Machine-learning estimates, not calculations

crystal; theory; remark; work of separation [J/m²]
rubidium hexachloroplatinate (110)/strontium titanate (110) interface; ML-estimated r²SCAN+rVV10; -; 0.27
YRh2(100)/manganese arsenide (10-10) interface; ML-estimated r²SCAN+rVV10; -; 2.67
P4/nmm InBi(102) on Pm-3m VIr3(111); ML-estimated r²SCAN+rVV10; -; 2.15
SrMg(100)/scandium nitride (100) interface; ML-estimated r²SCAN+rVV10; this method failed a lab check: work of separation; 1.04
zirconium molybdate (001)/AlGaAs2(100) [zincblende (110)] interface; ML-estimated r²SCAN+rVV10; -; 0.98
B-type pentoxide-structured niobium pentoxide (110)–sodium(110) interface; ML-estimated r²SCAN+rVV10; this method failed a lab check: a work of adhesion's change between two substrates; 1.41
Nb2B3(111)/aluminum diboride (10-12) interface; ML-estimated r²SCAN+rVV10; -; 2.78
calcium carbonate (10-14)/potassium bromate (11-20) interface; ML-estimated r²SCAN+rVV10; -; 0.53
iron monoboride (110)/Ta2GaC(0001) interface; ML-estimated r²SCAN+rVV10; -; 4.36
Pd4Se(001)/AlInP2(100) [zincblende (110)] interface; ML-estimated r²SCAN+rVV10; this method failed a lab check: work of separation; 2.85
YNi2(111)/Sb2Te2Se(0001) interface; ML-estimated r²SCAN+rVV10; this method failed a lab check: work of separation; 1.76
ditantalum nitride (0001)/tantalum diboride (0001) interface; ML-estimated r²SCAN+rVV10; -; 7.87